Surrogate-model predictions

Within ML-r2SCAN+rVV10, cubic RuAl(110)/rhombohedral Ti₂O₃(01-12) is found to have a W_sep of 2.54 J m-2.

rhombohedral Ni₃C(01-12)/hexagonal GaN(10-10) was studied in ML-r2SCAN+rVV10 (remark: this method failed a lab check: work of separation), where its W_sep equals 2.54 J m-2.

Within ML-r2SCAN+rVV10, Nb(110) on a B-terminated HfB₂(0001) substrate (remark: this method has passed no lab check, and failed one on pairs that react) is found to have a W_sep of 6.88 J m-2.

Y(0001) on a Si-terminated Mo₃Si(110) substrate was studied in ML-r2SCAN+rVV10 (remark: this method has passed no lab check, and failed one on pairs that react), where its W_sep equals 3.18 J m-2.

hexagonal Mg(10-10)/tetragonal HgCdTe₂(100) [zincblende (110)] was studied in ML-r2SCAN+rVV10 (remark: this method failed a lab check: work of separation), where its W_sep equals 1.14 J m-2.

Within ML-r2SCAN+rVV10, Ag(001) on Li3PO4(010) (lithiophosphate structure) (remark: this method failed a lab check: a work of adhesion's change between two substrates) is found to have a W_sep of 0.53 J m-2.

Within ML-r2SCAN+rVV10, I4/mmm NbPd3(112) on P42/mnm NiF2(110) (remark: this method failed a lab check: work of separation) is found to have a W_sep of 1.08 J m-2.

cubic ScSe(100)/β-Ta₂N(0001) was studied in ML-r2SCAN+rVV10, where its W_sep equals 2.43 J m-2.

TaN(10-10) [P-6m2]/C49 ZrSi₂(021) was studied in ML-r2SCAN+rVV10, where its W_sep equals 1.34 J m-2.

Within ML-r2SCAN+rVV10, hexagonal close-packed Os(0001)/tetragonal Bi₂O₂Te(112) (remark: this method failed a lab check: work of separation) is found to have a W_sep of 1.87 J m-2.

hexagonal Zr₅Al₃C(10-10)/TiSi₂(001) [Cmcm] was studied in ML-r2SCAN+rVV10, where its W_sep equals 3 J m-2.

hexagonal Nb₃Te₄(10-10)/cubic SrTe(100) was studied in ML-r2SCAN+rVV10 (remark: this method failed a lab check: work of separation), where its W_sep equals 0.66 J m-2.

Within ML-r2SCAN+rVV10, monoclinic Pd₅B₂(100)/CsCl-type TbMg(110) is found to have a W_sep of 3.27 J m-2.

orthorhombic Pd₇Se₄(110)/tetragonal CoSn₂(100) was studied in ML-r2SCAN+rVV10, where its W_sep equals 2.33 J m-2.

Within ML-r2SCAN+rVV10, Pnma CuSbS2(001) on Pnma SrH2(001) is found to have a W_sep of 1.12 J m-2.

Within ML-r2SCAN+rVV10, orthorhombic NiGe(101)/cubic LaZn(110) is found to have a W_sep of 2.64 J m-2.

tetragonal NbAs(001)/antifluorite Rh₂P(111) was studied in ML-r2SCAN+rVV10, where its W_sep equals 4.22 J m-2.

Fm-3m InTe(111) on Fm-3m Xe(111) was studied in ML-r2SCAN+rVV10 (remark: this method failed a lab check: work of separation), where its W_sep equals 0.19 J m-2.

B2 NdCd(110)/trigonal SnSe₂(0001) was studied in ML-r2SCAN+rVV10 (remark: this method failed a lab check: work of separation), where its W_sep equals 2 J m-2.

I41/a BaWO4(101) on I41/amd ThSiO4(110) was studied in ML-r2SCAN+rVV10, where its W_sep equals 0.96 J m-2.

Within ML-r2SCAN+rVV10, Pnma TiSi(001) on Pnma BaCO3(001) (remark: this method failed a lab check: work of separation) is found to have a W_sep of 1.28 J m-2.

cubic LaSn₃(100)/tetragonal HgCdTe₂(001) [zincblende (100)] was studied in ML-r2SCAN+rVV10 (remark: this method failed a lab check: work of separation), where its W_sep equals 1.28 J m-2.

hexagonal MgTe(10-10)/orthorhombic InI(010) was studied in ML-r2SCAN+rVV10, where its W_sep equals 0.34 J m-2.

Within ML-r2SCAN+rVV10, P63/mmc CuScO2(10-10) on P63/mmc MoSe2(0001) is found to have a W_sep of 0.4 J m-2.